At the ML-r2SCAN+rVV10 level, the ZrSiSe/TiS3 monolayer junction shows an ideal work of separation (unrelaxed) of 0.31 J m⁻².
At the ML-r²SCAN level, ZrRu on Ga2AsP (001) shows an interface energy of 0.62 J m⁻².
At the ML-r²SCAN level, the (11-22) surface of Mo2PdGa3 (P3112) shows a workfunction of 4.52 eV.
At the ML-r²SCAN level, the (001) surface of Ca4GeN4 (P21/c) shows an IP of 2.30 eV.
According to ML-r²SCAN, Ho2ScGaO (holmium scandium gallium oxide) (P4/mmm) has a G of 60 GPa.
According to ML-r²SCAN, the (01-12) surface of Ga2V2Gd2Se3O5 (R-3) has an IP of 3.79 eV.
At the ML-r2SCAN+rVV10, from the Fermi surface level, Au6Bi7Ag2InBa6 (R3) shows an average plasma frequency of 1.82 eV.
At the ML-r2SCAN and r2SCAN+rVV10 level, BiPaTe4 (P2/m) shows a static dielectric constant of 26.0.